## non-crystalline silicon boron oxynitride (B/(Si+B) = 0.16, N/(N+O) = 0.33)
ML-r2SCAN+rVV10 results
remark: a learned potential made the glass
formation energy: -2.18 eV atom⁻¹

## non-crystalline silicon boron oxynitride (B/(Si+B) = 0.41, N/(N+O) = 0.3)
ML-r2SCAN+rVV10 results
remark: a learned potential made the glass
formation energy: -2.17 eV atom⁻¹